In place of calculations or measurements, all entries below give a machine-learned model's estimate of what the named method would yield. Some random noise has been added.

Within estimated r2SCAN+rVV10, the relaxed separation energy per unit area for a layer of In(101) on a substrate of RuSi(110) (caesium chloride structure) with 0.36 ML of C sandwiched between them (remark: this method has passed no lab check, and failed one on pairs that react) comes to 1.4 J/m².
We consider an interstitial F atom at the junction of Er3Si5 and Si(110) (remark: an idealized interface), for which the estimated r2SCAN interface segregation energy (lowest-energy interface site minus semiconductor bulk site) is about -3.1 eV.
Estimated HSE06 | a single PMgV defect in germanium | cluster binding energy (isolated neutral vacancy and dopants minus the neutral cluster) | 3.76 eV
Applied to Sb on the Mo sublattice with Sb on the Mo sublattice as its nearest neighbour in monolayer MoTe2, estimated HSE06 gives the defect-pair binding energy (all species neutral, positive for attraction) as 1.4 eV.
If you need the pairwise binding energy for a substitutional Cd atom in the first coordination shell of substitutional Br on the Ge site in Ge (remark: all defects neutral), estimated HSE06 gives 2.2 eV.
Evaluating the segregation energy (best interface site versus semiconductor bulk, negative values favour pile-up) for an interface between Ni2Si and Ge(111) containing C occupying one Ge site (remark: an idealized interface) with estimated r2SCAN gives -0.1 eV.
